Compound, Symmetry, Method, Predicted band gap [eV]
CuTcF7, C2/c, ML-DFT-HSE06, 2.7